compound & theory & remark & n-type SBH [eV] \\
\hline
Nd(0001)/Li$_3$As(0001) & ML-r2SCAN+rVV10 with HSE06 band edges & this method failed a lab check; 4f levels left out & -0.22 \\